Compound & Symmetry & Theory & Remark & Result \\
\hline
HfCuAu$_4$ & C2/m, no. 12 & ML-r²SCAN & - & ΔH$_f$ -0.3 eV/atom \\
Tl(0001) on ZnF2(110) (rutile structure) & - & ML-r²SCAN+rVV10 with HSE06 band edges & - & electron barrier height 0.6 eV \\
Li6BaCa3P2N8 & P-3m1 & ML-r²SCAN & - & ΔH$_f$ -1.0 eV/atom \\
ZnCr2GeO6 & R3 & ML-r²SCAN & - & rigidity modulus 101 GPa \\
KSrFe$_3$O$_6$ & C222$_1$, no. 20 & ML-r²SCAN & - & directionally averaged lattice thermal conductivity κ$_l$ at 300 K for a monoisotopic composition (Peierls–Boltzmann equation, r2SCAN) 1.7 W/(m K) \\
La$_2$Mg$_{16}$Al(10-17) slab & R3m, no. 160 & ML-r²SCAN & - & surface energy σ 0.9 J m-2 \\
amorphous Si36S56Te8 & - & ML-r²SCAN+D3 & a learned potential made the glass & estimated bandgap energy with band tails omitted 2.6 eV \\
Sc$_4$WP$_4$ & P4/nmm, no. 129 & ML-r²SCAN & - & B$_0$ 117 GPa \\